Rough figures, taken from calculations and perturbed at random

{"compound": "cassiterite (SnO2)", "system": "Ga_Sn-Zn_Sn pair", "method": "approximate HSE06", "remark": "the host may rearrange around Ga_Sn–Zn_Sn(0); the host may rearrange around Ga_Sn–Zn_Sn(-1)", "ε(0/-1) referenced to the valence band edge [eV]": 1.31}
{"compound": "monoclinic HfO2", "system": "1NN complex of Mg at a site normally held by Hf with Sc occupying one Hf site", "method": "approximate HSE06", "remark": "the host may rearrange around Mg_Hf–Sc_Hf(+2); the host may rearrange around Mg_Hf–Sc_Hf(+1)", "ε(+2/+1) referenced to the valence band edge [eV]": 0.11}
{"compound": "4H-SiC", "system": "Ge on Si's site next to a vacancy of C", "method": "approximate HSE06", "ε(0/-1) − E_V [eV]": 2.74}
{"compound": "rock-salt MgO", "system": "Ga-on-Mg substitution in the first coordination shell of the V_O defect", "method": "approximate HSE06", "position of the 0/-1 level above the VBM [eV]": 6.08}
{"compound": "β-Ga2O3", "system": "nearest-neighbour configuration of an empty Ga lattice site and F occupying one O site", "method": "approximate HSE06", "ε(0/-1) above the valence band maximum [eV]": 1.59}
{"compound": "bixbyite Y2O3", "system": "vacant Y site beside Ca on the Y site", "method": "approximate HSE06", "remark": "the host may rearrange around Ca_Y–v_Y(+1); the host may rearrange around Ca_Y–v_Y(0)", "position of the +1/0 level above the VBM [eV]": 0.56}
{"compound": "InGaZnO4", "space_group": "P2/m", "system": "substitutional Li on the Zn sublattice beside Al substituting for Ga, an ordered alloy", "method": "approximate HSE06", "position of the 0/-1 level above the VBM [eV]": -0.03}
{"compound": "α-Al2O3", "system": "C_Al substitutional defect and C on the O sublattice on neighbouring sites", "method": "approximate HSE06", "remark": "the host may rearrange around C_Al–C_O(+7); C_Al–C_O(+7) may not be converged; C_Al–C_O(+5) may not be converged; the host may rearrange around C_Al–C_O(+5); a level of C_Al–C_O may be missing", "transition level above valence band (+7/+5) [eV]": 0.08}
{"compound": "α-quartz SiO2", "space_group": "P3221", "system": "C substituting for O beside an As_Si substitution", "method": "approximate HSE06", "remark": "As_Si–C_O can rearrange into a lower defect", "transition level above valence band (0/-1) [eV]": 5.89}
{"compound": "HfZrO4", "space_group": "Pc", "system": "N_O-Ti_Hf pair, an ordered alloy", "method": "approximate HSE06", "(-1/-2) level measured from the valence band maximum [eV]": 3.89}
{"compound": "wurtzite GaN", "space_group": "P63mc", "system": "nearest-neighbor pair of a N interstitial and As in place of one N atom", "method": "approximate HSE06", "remark": "As_N–N_i(+3) has rearranged away from the named sites", "transition level above valence band (+3/+1) [eV]": 1.45}
{"compound": "wurtzite AlN", "system": "Zr on Al's site next to a vacancy of N", "method": "approximate HSE06", "+1/0 thermodynamic level (from VBM) [eV]": 3.4}